A fitted model's guesses for possibly hypothetical materials.

glassy BSiCaOx (B:Si:Ca = 51:38:11) by ML-r²SCAN (remark: a learned potential made the glass) → low-frequency dielectric constant 4.69